{"formula": "Zn3CdAs2N6(001) surface", "sg": "P2_1", "xc": "ML-r2SCAN+rVV10", "IP [eV]": 5.54}
{"formula": "Ba4SiAg2Ge4Pd", "sg": "Fmmm", "case": "Ba and Ag on each other's sites, charge: 0", "xc": "ML-DFT-r2SCAN", "formation energy of a close antisite pair [eV]": 2.47}
{"formula": "Zr3Tl on a-HfO2", "xc": "ML-DFT-r2SCAN", "remark": "a learned potential made the glass", "work of separation with slabs frozen at the interface geometry [J/m2]": 2.65}
{"formula": "silver manganese chloride AgMn2Cl6", "sg": "P-31m", "xc": "ML-DFT-HSE06", "predicted energy band gap [eV]": 0.00}
{"formula": "W on a 3C-SiC(110) substrate", "xc": "ML-DFT-r2SCAN", "γ_int [J/m2]": 2.75}
{"formula": "non-crystalline Hf-Mg-Ca-O-N (cation ratio Hf:Mg:Ca = 71:21:8, N/(N+O) = 0.08)", "xc": "ML-r2SCAN with HSE06's shift", "remark": "a learned potential made the glass; this method failed a lab check", "predicted E_g (Tauc) [eV]": 4.56}
{"formula": "rubidium scandium chromium oxide RbScCr2O8", "sg": "P-3m1", "xc": "ML-DFT-r2SCAN", "CBM effective mass [m₀]": 1.87}
{"formula": "Im-3m V(110) on Fdd2 Ag2O3(010)", "xc": "ML-r2SCAN+rVV10 with HSE06 band edges", "remark": "this method failed a lab check", "n-type Schottky barrier height [eV]": 0.35}
{"formula": "cadmium aluminum boride CdAl2B3", "sg": "P-3m1", "case": "(11-23)-oriented surface", "xc": "ML-DFT-r2SCAN", "r2SCAN-calculated hydrogen adsorption energy ΔE_H [eV]": -0.45}
{"formula": "TaN(11-20) [P-62m] on an ErAs(100) substrate", "xc": "ML-r2SCAN+rVV10", "remark": "this method failed a lab check", "work of separation [J/m2]": 1.11}
{"formula": "NiP5O14", "sg": "P2_1/c", "xc": "ML-DFT-HSE06", "predicted energy band gap [eV]": 1.25}
{"formula": "non-crystalline Hf-Mg-O-N (cation ratio Hf:Mg = 87:13, N/(N+O) = 0.5)", "xc": "ML-r2SCAN+rVV10", "remark": "a learned potential made the glass", "Young's modulus E [GPa]": 161}
{"formula": "Sc2Rh2In intermetallic", "sg": "Immm", "xc": "ML-DFT-r2SCAN", "ΔE_f [eV atom⁻¹]": -0.82}
{"formula": "NbSb2", "sg": "I4/mcm", "case": "(110) surface", "xc": "ML-DFT-PBEsol", "surface energy γ [J/m2]": 1.01}
{"formula": "Al(100)/1L-WSSe (Se side down)", "xc": "ML-r2SCAN+rVV10", "unrelaxed interfacial cleavage energy [J/m2]": 0.37}
{"formula": "YNi5 on SiGe(001)", "xc": "ML-DFT-r2SCAN", "γ_int [J/m2]": -0.68}
{"formula": "fcc aluminum", "case": "isolated Ru impurity", "xc": "ML-DFT-r2SCAN", "enthalpy of dissolution of the solute from its elemental form [eV]": -1.84}
{"formula": "interface of SrZrO3 with YScxLu1−xO3 (x = 0.5) grown on PrScO3(001)", "xc": "an ML model of a dielectric-dependent hybrid+SOC", "remark": "this method failed a lab check", "valence band offset (SrZrO3 relative to YSc0.5Lu0.5O3) [eV]": -0.89}
{"formula": "non-crystalline AlZrMgOx (Al:Zr:Mg = 72:19:9)", "xc": "ML-r2SCAN+rVV10", "remark": "a learned potential made the glass", "Young's modulus E [GPa]": 148}
{"formula": "rubidium lead titanium chloride RbPbTiCl6", "sg": "P1", "xc": "ML-r2SCAN+U+rVV10", "predicted energy band gap [eV]": 1.72}
{"formula": "Co2S3O8(20-1) surface", "sg": "C2/c", "xc": "ML-RPBE", "RPBE adsorption energy of OOH [eV]": 4.24}
{"formula": "BaSi on a ZnO(000-1) substrate", "xc": "ML-DFT-r2SCAN", "γ_int [J/m2]": -2.83}
{"formula": "rubidium yttrium indium iodide Rb2YInI6", "sg": "R3", "xc": "ML-r2SCAN+rVV10", "predicted energy band gap [eV]": 2.68}
{"formula": "a-Mo–Ta (54 at.% Mo and 46 at.% Ta)", "xc": "ML-DFT-r2SCAN", "remark": "a learned potential made the glass; the modulus is about 15% above a fully relaxed glass's", "Young's modulus E [GPa]": 154}